Predictions of a model fitted to DFT for materials that may not exist

ML-r²SCAN gives IrLaSbO in P4/nmm an elastic constant (C44) of 41.6 GPa.